Predictions of a model fitted to DFT (not calculations)

Calculations on interstitial O in Ca2Zr3O8 (C2/m) with ML-r2SCAN with HSE06 band edges (remark: further charges may be stable) yield a charge-state transition level (+1/0) referenced to the VBM of 1.10 eV.
Calculations on the Hf₅Ga₃–AlN(0001̄) interface with ML-r2SCAN with HSE06 band edges (remark: this method failed a lab check) yield a barrier height ΦBn of 2.36 eV.
With ML-DFT (r2SCAN), we obtain for tetragonal IrCuIn₄ (#123) an estimated energy band gap of 0.00 eV.
With ML-r2SCAN+U, we obtain for trigonal Cs₂UBr₃F₃ (#164) an estimated energy band gap of 2.01 eV.
Calculations on Ga7Al24BiN32 (Cm) with ML-r2SCANh yield a formation energy of -1.30 eV/atom.
With ML-DFT (r2SCAN), we obtain for orthorhombic ZrRuTe (#62) a modulus of rigidity (G) of 59 GPa.
With ML-r2SCAN with HSE06's shift, we obtain for amorphous aluminum silicon hafnium oxynitride (Al₀.₄₃Si₀.₃₈Hf₀.₁₉O₀.₈₇₄N₀.₆₀₇) (remark: a learned potential made the glass; this method failed a lab check) an estimated Tauc band gap of 4.34 eV.
With ML-r2SCAN+rVV10, we obtain for tetragonal Ca₄Bi₂O(001) on top of monoclinic ZrSe₃(001) (remark: this method failed a lab check) a work per unit area to separate the interface into two free surfaces of 0.56 J/m^2.
With ML-DFT (r2SCAN), we obtain for hexagonal SrCa₂ZnGa₃Sn₂ (#187) a plasma frequency of 3.42 eV.
Calculations on the (001) face of tetragonal ZrAg₂ (#139) with ML-DFT (r2SCAN) yield a work function of 4.47 eV.
Calculations on SnCa2Br6 (P-3m1) with ML-r2SCAN+rVV10 yield an electron band mass of 0.79 mₑ.
Calculations on the CaGe–β-Ga₂O₃(100) interface with ML-r2SCAN with HSE06 band edges (remark: this method failed a lab check) yield a barrier height ΦBn of -0.02 eV.
With ML-DFT (r2SCAN), we obtain for orthorhombic SrCaAgF₅ (#63) an ε(0) of 8.1.
With ML-DFT (r2SCAN), we obtain for amorphous Sr63Si31Y6 oxynitride with 20% N (remark: a learned potential made the glass) an estimated bandgap energy with band tails included of 2.55 eV.
Calculations on a-Si₀.₃₆P₀.₃₅Se₀.₂₉ with ML-r2SCAN+rVV10 (remark: a learned potential made the glass) yield a ρ of 3.09 g/cc.
Calculations on rhombohedral Ga₂O₃(011̄2) on a cubic Na₂Te(111) substrate with ML-r2SCAN+rVV10 with HSE06 band edges yield a barrier height for holes going from Ga₂O₃ to Na₂Te of -2.21 eV.
Calculations on tetragonal Pd₅AgV₂ (#139) with ML-DFT (r2SCAN) yield a plasma frequency of 3.00 eV.
With ML-DFT (r2SCAN), we obtain for a crystalline CuNb gate electrode on amorphous Al₂O₃ (remark: a learned potential made the glass) an unrelaxed work of separation of 2.62 J/m^2.
With ML-r2SCAN+rVV10, we obtain for V(110) bonded to CoO-terminated delafossite-structured PtCoO₂(011̄1) (remark: this method failed a lab check) a reversible work per unit area to separate the interface into two free surfaces of 4.78 J/m^2.
With ML-r2SCAN+U, we obtain for rhombohedral cobalt hexafluorosilicate (#148) an electron band mass of 45 mₑ.
Calculations on a Bi-site vacancy (VBi) in triclinic bismuth sulfide (#2) with ML-r2SCAN+rVV10 with HSE06 band edges (remark: further charges may be stable) yield a charge-state transition level (0/-1) referenced to the VBM of 0.81 eV.
With ML-r2SCAN+rVV10, we obtain for monoclinic RbSiSbO₄ (#11) a formation energy of -2.30 eV/atom.
Calculations on Mg in hcp Co at 450 K with ML-DFT (r2SCAN) yield a grain-boundary segregation free energy ΔG_seg of -0.48 eV.
Calculations on tetragonal BaSnNbN₃ (#107) with ML-B3LYP yield an ε(0) of 28.7.
With ML-HSE06 + SOC, we obtain for the In₀.₆₈₇₅Ga₀.₃₁₂₅As/In₀.₈₇₅Ga₀.₁₂₅As₀.₈₁₂₅P₀.₁₈₇₅ heterojunction on InP(001) (remark: this method failed a lab check) a barrier height for holes going from In₀.₆₈₇₅Ga₀.₃₁₂₅As to In₀.₈₇₅Ga₀.₁₂₅As₀.₈₁₂₅P₀.₁₈₇₅ of 0.04 eV.
With ML-r2SCAN+rVV10 with HSE06 band edges, we obtain for the Cu(110)–ML WSe₂ interface (remark: this method failed a lab check) a barrier height ΦBn of 0.63 eV.
Calculations on tetragonal Cu₂SnS₄ (#121) with ML-r2SCAN+rVV10 yield a plasma frequency of 3.16 eV.
With ML-DFT (r2SCAN), we obtain for Pd at infinite dilution in cubic iron (#229) a solution energy relative to the elemental solute of 0.53 eV.
Calculations on a neutral Cu vacancy in Cu3SiP7 (P21/m) (Cu-rich) with ML-DFT (r2SCAN) yield a defect formation energy of 1.19 eV.
With ML-DFT (r2SCAN), we obtain for triclinic Ba₂Fe(CO₃)₃F (#1) an electronic contribution to the dielectric constant of 3.15.
With ML-r2SCAN+rVV10, we obtain for Nb2C (P-3m1) a bulk modulus K of 233 GPa.
Calculations on amorphous silicon aluminum oxynitride (Si₀.₆₈Al₀.₃₂O₁.₃₁₅N₀.₃₅) with ML-r2SCAN+rVV10 (remark: a learned potential made the glass) yield a formation energy of -2.56 eV/atom.